ML-r2SCAN+rVV10 predicts that amorphous Mg55Se45 oxynitride with 28% N (remark: a learned potential made the glass) has a formation energy relative to the pure elements of -1.72 eV/atom.
ML-r2SCAN predicts that FrCsCl2 in I-4 has an electronic contribution to the dielectric constant of 2.48.
ML-r2SCAN predicts that Al6FeOsRu8 in Pmmm has an unscreened plasma frequency of 4.09 eV.
ML-r2SCAN gives Sr3MnO4 in Pmn21 a static dielectric constant of 12.5.
ML-r2SCAN predicts that Sr5Nb4O15 (0001) in P-3m1 has an E_vac − E_VBM of 5.46 eV.
ML-r2SCAN+U gives SrZn3CoCuF14 in P-1 a hole effective mass mp* of 7.2 m_0.
ML-r2SCAN predicts that Mn2TiSb in Fm-3m has an unscreened plasma frequency of 3.59 eV.
ML-r2SCAN with hybrid band edges predicts that a-Er0.6Ga0.4O1.5/GaAs (remark: a learned potential made the glass; this method failed a lab check; 4f levels left out) has an electron barrier height of 1.24 eV.